A machine-learned model estimated all of the following values to approximate the stated functional; they are not calculations or measurements. Some random noise has been added.

For EuSi2 on Si(001) with an extra H atom between lattice sites at the interface (remark: an idealized interface), the bulk-to-interface transfer energy (dopant energy at the best interface site minus that in the semiconductor) at the ML-predicted r2SCAN level of theory is -1.5 eV.
Note that the ML-predicted r2SCAN dopant segregation energy (best interface site relative to the semiconductor interior, negative if the interface is preferred) for an interstitial C atom located at the Si(110)/Ti3Pt5 (relaxed from COD 1522192) boundary (remark: an idealized interface) is -1.48 eV.
Note on substitutional Zn at the plane of contact between HfGe and Si(111) (remark: an idealized interface): interface segregation energy (referenced to the dopant inside the semiconductor, negative if the best interface site attracts it) with ML-predicted r2SCAN is about -1.6 eV.
ML-predicted r2SCAN puts the interfacial dopant segregation energy for one Se atom in place of a host Si atom at an interface site in the Ru/SiGe(001) stack (remark: an idealized interface) at about -1.93 eV.
System: the ZrSi2/Si(110) interface with Au at an interstitial site (remark: an idealized interface); functional: ML-predicted r2SCAN; segregation energy (dopant energy at the best interface site minus that inside the semiconductor): -3.1 eV.
Note on one Pt atom in an interstitial position at the interface between CoSi2 (fluorite type) and Si(111) (remark: an idealized interface): interface segregation energy (referenced to the dopant inside the semiconductor, negative if the best interface site attracts it) with ML-predicted r2SCAN is -1.57 eV.
Density functional theory with ML-predicted r2SCAN puts the segregation energy for an interface between Lu and Si(111) containing a single Al interstitial (remark: an idealized interface) at -2.7 eV.
[ML-predicted r2SCAN] The segregation energy (minimum dopant energy over interface sites minus its energy within the semiconductor) for one Cl atom in an interstitial position in the interfacial region of Pd2Ge/Ge(111) (remark: an idealized interface) is -2.4 eV.
Based on ML-predicted r2SCAN, the energy of segregation (dopant at the optimal interface site minus dopant in the semiconductor) for an interstitial Nb atom at the interface of Ti5Si3 on SiGe(001) (remark: an idealized interface) is estimated at -2.2 eV.
Using ML-predicted r2SCAN, we find that the dopant segregation energy (best interface site relative to the semiconductor interior, negative if the interface is preferred) for the Pt interstitial located at the Si(111)/LaB6 (relaxed from COD 2104747) boundary (remark: an idealized interface) is about -1.4 eV.
Note that the ML-predicted r2SCAN interfacial segregation energy (energy at the preferred interface site, taking the semiconductor interior as zero) for the Sn-on-Si substitution at the interface of Si(001) with an overlayer of Pt2Ge (remark: an idealized interface) is -0.86 eV.
At the ML-predicted r2SCAN level, the segregation energy (energy change on moving the dopant from inside the semiconductor to its most stable interface site) for an interface between TiIr and Si(001) containing a substitutional Ge atom (remark: an idealized interface) is -0.2 eV.
Within ML-predicted r2SCAN, the segregation energy for Cr (bcc) on Si(001) with Ti at an interstitial site at the interface (remark: an idealized interface) comes to -2.8 eV.
Our ML-predicted r2SCAN estimate of the interface segregation energy for a substitutional Sb atom at the junction of LaGe and Si(001) (remark: an idealized interface) is about -1.2 eV.
The short answer is that the ML-predicted r2SCAN bulk-to-interface segregation energy for the Cr (bcc)/SiGe(110) heterointerface hosting the Zr interstitial (remark: an idealized interface) is about -2.14 eV.
Note that the ML-predicted r2SCAN energy of segregation (dopant at the optimal interface site minus dopant in the semiconductor) for a single Cr interstitial at an interface site in the ErGa3/Ge(001) stack (remark: an idealized interface) is -2.64 eV.
